Learned estimates of DFT results for materials that may not exist (not calculations).

Compound  Symmetry  System  Functional  Remark  Result
Sr8Al8AsO8N7  P1  -  ML-DD-r2SCANH with spin-orbit coupling  -  estimated energy band gap 3.85 eV
intermetallic TiAuLa  Pnma, #62  (101) slab  ML-r²SCAN  -  E_surf 1.04 J/m²
1L-α-In2Se3 (octahedral In down) in contact with TiN(100)  -  -  ML-r2SCAN+rVV10 with HSE06 band edges  this method failed a lab check  electron barrier height -0.55 eV
TaSn2Ba4SbO13  C2, #5  temperature: 300  ML-r²SCAN  -  isotropic average of the lattice thermal conductivity tensor at 300 K without isotopic disorder (phonon Boltzmann equation, r2SCAN meta-GGA) 5.3 W/mK
AgTlKCsF6  Fm-3m, #225  -  ML-r2SCAN+U  -  shear modulus μ 12.7 GPa
ordered Mo0.75W0.25  Immm, #71  (110) slab  ML-r²SCAN  -  E_surf 3.39 J/m²
Sc5ZnTe4  I4/m  -  ML-r2SCAN+rVV10  -  ħω_p 2.28 eV
Tb3NiGe2 (terbium nickel germanide)  Pnma, #62  -  ML-r²SCAN  -  ħω_p 1.60 eV
amorphous Te-Se-Sb-Si (31 at.% Se, 22 at.% Sb and 8 at.% Si, balance Te)  -  -  ML-HSE  a learned potential made the glass  estimated band gap (tail states excluded) 1.56 eV
interface between Sb(0001) and Al-terminated Ti2AlN(0001) (211 MAX type)  -  -  ML-r2SCAN+rVV10  this method failed a lab check  work of separation (WoS) 0.83 J/m²
LiSi2N3  Cmc21, #36  B atom occupying a Si lattice site  ML-r2SCAN with HSE06 band edges  further charges may be stable  (-/0) thermodynamic transition level above the valence band edge 1.32 eV
Ba5OS4  I4, #79  -  ML-r2SCAN+rVV10  -  hole mass 1.28 m₀